amorphous Si68Ca32 oxynitride with 14% N by ML-r2SCAN (remark: a learned potential made the glass) -> form. energy -2.78 eV/atom
Ag1 Ba2 La1 Se3 Sr1 Te2 in P-1, Ag vacancy (V_Ag) by ML-DD-RSH-CAM (remark: further charges may be stable) -> transition level ε(-/0) measured from the VBM 0.23 eV
Ge8 Ni7 Sr7 V1 in P4/nmm by ML-r2SCAN -> heat of formation -0.53 eV/atom
Ca2 O4 Sn1(001) surface in P4122, from the bulk band edges by ML-HSE06 -> IP 6.07 eV